Surrogate-model predictions

ML-predicted r2SCAN+rVV10 gives hexagonal SrPd5(0001) deposited on cubic calcium(111) a work of separation of 3.47 J m-2.

ML-predicted r2SCAN+rVV10 predicts that cubic VTc(110) deposited on hexagonal titanium(10-10) has a work of separation of 4.88 J m-2.

ML-predicted r2SCAN+rVV10 gives monoclinic Nb2Se(100) deposited on cubic NdPdBi(110) (remark: this method failed a lab check: work of separation) a work of separation of 1.65 J m-2.

ML-predicted r2SCAN+rVV10 gives orthorhombic nickel germanide (001) deposited on hexagonal zinc oxide (10-10) (remark: this method failed a lab check: work of separation) a work of separation of 1.51 J m-2.

ML-predicted r2SCAN+rVV10 predicts that hexagonal CoSn(10-10) deposited on cubic ScPt(110) has a work of separation of 2.58 J m-2.

ML-predicted r2SCAN+rVV10 gives orthorhombic silver metagermanate (001) deposited on cubic barium selenide (100) a work of separation of 1.14 J m-2.

ML-predicted r2SCAN+rVV10 predicts that cubic YPd3(111) deposited on cubic magnesium aluminate (111) (remark: this method failed a lab check: work of separation) has a work of separation of 2.94 J m-2.

ML-predicted r2SCAN+rVV10 gives cubic Ti3AlN(110) deposited on orthorhombic cobalt digermanide (110) a work of separation of 4.57 J m-2.